| Compound | Space group | System | Method | Remark | Result |
|---|---|---|---|---|---|
| LaAsO4 | I41/amd | F on O's site | ML-hybrid DFT (HSE06) | further charges may be stable | donor level (0/+) above Ev 3.4 eV |
| amorphous La79H21 oxide | - | - | ML-r2SCAN+rVV10 | a learned potential made the glass | E-modulus 75 GPa |
| amorphous As53Ge2Sb45 | - | - | ML-r2SCAN+D3 | a learned potential made the glass | formation energy per atom 0.0 eV/atom |
| Sc8CTe4Sn3 | P-4m2, no. 115 | - | ML-DFT (r2SCAN) | - | formation energy -1.0 eV/atom |
| (111)-oriented In7Sn3Bi2 surface | P2/m, no. 10 | - | ML-DFT (r2SCAN) | - | r2SCAN-calculated hydrogen adsorption energy ΔE_H 0.4 eV |
| Ga2AlCrTe6 | C2/c, no. 15 | - | ML-DFT (r2SCAN) | - | formation energy -0.4 eV/atom |
| CrMoO6 | P-1, no. 2 | - | ML-DFT (r2SCAN) | - | estimated Eg 2.0 eV |
| YGa6 | P4/nbm | (201) surface | ML-RPBE | - | H adsorption energy (RPBE) 0.0 eV |
| monolayer MoTe2 supported on Pt(100) | - | - | ML-r2SCAN+rVV10 | - | unrelaxed work of separation W_sep 1.7 J m-2 |
| monolayer GeSe supported on Os(0001) | - | - | ML-r2SCAN+rVV10 with HSE06 band edges | this method failed a lab check | ΦBn 0.9 eV |
| film of Co3Cr on amorphous HfO2, with 7 O/nm² at the interface | - | - | ML-DFT (r2SCAN) | a learned potential made the glass; this method failed a lab check | gate electrode EWF 5.1 eV |
| MgGe2Bi2 | C2/m | - | ML-r2SCAN+rVV10 | - | Drude plasma frequency 3.8 eV |
| Ba2(BO3)Br | P321, no. 150 | F(O) defect | ML-hybrid DFT (HSE06) | further charges may be stable | donor level (0/+) above Ev 4.4 eV |
| SrAl2As2 | P6_3/mmc, no. 194 | - | ML-DFT (r2SCAN) | - | mh* 0.22 m_e |
| BaCuV2O7 | P21/c | - | ML-DFT (r2SCAN) | without LO-TO splitting | top zone-centre optical mode 970 cm-1 |
| tetragonal Mo2N(100) on top of orthorhombic BaMgF4(010) | - | - | ML-r2SCAN+rVV10 | this method failed a lab check | W_sep 0.7 J m-2 |
| SiTaO4 | I4_1md, no. 109 | - | ML-DFT (r2SCAN) | - | compression modulus 268 GPa |
| SnVO2(OBr)2 | C2/m, no. 12 | - | ML-r2SCAN+rVV10 | - | G-modulus 23 GPa |
| CsErCr4O12 | P2_1/c, no. 14 | - | ML-DFT (r2SCAN) | - | mh* 28 m_e |
| Ta6ReAu | P4/mmm, no. 123 | Au diffusing interstitially, path: the easiest | ML-r2SCAN on a learned potential's paths | - | barrier height for migration 0.6 eV |
| Zr3Al on amorphous Al2O3 | - | - | ML-DFT (r2SCAN) | a learned potential made the glass | unrelaxed work of separation 2.9 J m-2 |
| SrNi2Fe2N4 | P2_1/m, no. 11 | - | ML-DFT (r2SCAN) | - | formation energy -0.2 eV/atom |
| MnTeO | P3m1, no. 156 | - | ML-r2SCAN+rVV10 | - | estimated Eg 0.0 eV |
| Cr2Te4P6O27 | Cmcm, no. 63 | - | ML-hybrid DFT (HSE06) | - | estimated Eg 3.0 eV |